Output of a DFT surrogate for materials that may not exist (not calculations)

Calculations on cubic Tl2PtCl6(111) on tetragonal CuAlSe2(110) with ML-r2SCAN+rVV10 with HSE06 band edges yield a valence band offset ΔEv (positive if lower in the substrate) of -1.48 eV.
Calculations on triclinic In4Sn3O12(100) on hexagonal MoTe2(0001), coincidence cell 2 with ML-r2SCAN+rVV10 with HSE06 band edges yield a valence band offset ΔEv (positive if lower in the substrate) of -2.22 eV.
With ML-r2SCAN+rVV10 with HSE06 band edges, we obtain for Fm-3m NaCl(100) on R-3c CaCO3(10-14) a valence band offset ΔEv (positive if lower in the substrate) of -0.45 eV.
With ML-r2SCAN+rVV10 with HSE06 band edges, we obtain for monoclinic GdNbO4(010) on chalcopyrite CuBS2(101) (remark: 4f levels left out) a valence band offset ΔEv (positive if lower in the substrate) of -3.12 eV.